# Output of a DFT surrogate for real and hypothetical materials

ML-HSE06 + SOC run on In0.375Ga0.625As0.3125Sb0.6875/AlAs heterostructure on a (001) GaAs substrate (remark: this method failed a lab check) finished: CBM of AlAs relative to In0.375Ga0.625As0.3125Sb0.6875 = 0.17 eV
ML-HSE06 + SOC run on In0.125Ga0.875As/In0.4375Ga0.5625Sb heterostructure on a (001) GaSb substrate (remark: this method failed a lab check) finished: CBM of In0.4375Ga0.5625Sb relative to In0.125Ga0.875As = 0.69 eV